HgCd$_{3}$Sb$_{2}$Br$_{2}$ (P2/m, monoclinic)
functional: ML-r2SCAN+rVV10
electron effective mass: 0.157 m_e

GaUN$_{3}$ (Ama2, orthorhombic)
functional: ML-DFT (r2SCAN)
electron effective mass: 5.2 m_e